Surrogate-model predictions

{"compound": "diamond-cubic carbon", "system": "interstitial vanadium diffusion, q = -1", "method": "ML-r2SCAN", "migration barrier [eV]": 2.79}
{"compound": "θ-Al2O3", "system": "Cu(i) in the 0 charge state", "method": "surrogate HSE06", "activation energy for migration [eV]": 0.13}
{"compound": "zinc-blende CdTe", "system": "+2 state of diffusing C interstitials", "method": "ML-estimated HSE06", "long-range migration barrier [eV]": 0.94}
{"compound": "HfO2", "space_group": "Pca21", "system": "W migration by the interstitial mechanism, polar orthorhombic, charge +3", "method": "surrogate r2SCAN", "migration barrier [eV]": 3.05}
{"compound": "4H-SiC", "system": "S_C–V_C complex carrying total charge 0", "method": "estimated r2SCAN", "kinetic barrier to long-range diffusion [eV]": 4.21}
{"compound": "GeO2", "space_group": "P3121", "system": "C interstitial carrying total charge -2, α-quartz", "method": "estimated HSE06", "migration enthalpy [eV]": 1.98}
{"compound": "Y3Al5O12", "space_group": "Ia-3d", "system": "Sb_int [+5], garnet", "method": "estimated r2SCAN", "activation energy for migration [eV]": 2.09}
{"compound": "zinc-blende BAs", "system": "Ag(i) in the 0 charge state", "method": "ML-estimated r2SCAN", "energy barrier for diffusion (excluding formation) [eV]": 0.99}
{"compound": "SiO2", "system": "Sb on interstitial sites carrying total charge 0, α-quartz", "method": "ML-r2SCAN", "energy barrier for diffusion (excluding formation) [eV]": 0.62}
{"compound": "Ge", "system": "Pd_i carrying total charge +2, diamond-cubic", "method": "ML-predicted r2SCAN", "migration barrier [eV]": 0.46}
{"compound": "tetragonal ZrO2", "system": "Hf_Zr bound to a nearest-neighbour Zr vacancy [-4]", "method": "ML-HSE06", "activation energy for migration [eV]": 3.34}